# Values estimated by a neural network for real and hypothetical materials (not first-principles results)

Task: estimate the ML-DFT (r2SCAN) result for SePt9In2 (space group P4/mmm).
Answer: R(450 nm) 61.0 %

Q: What does ML-r2SCAN+rVV10 and r2SCAN give for MgSiS (space group Pmn21)?
A: The intensity of the strongest IR band is 313 km/mol.

Q: What does ML-DFT (r2SCAN) give for Ca5La15Ni4Bi12 (space group #193)?
A: The magnetisation μ0M is 0.017 T.

Task: estimate the ML-DFT (r2SCAN) result for YZn5Ni5Pt7 (space group #156).
Answer: T_lum (film thickness 10 nm) 23.3 %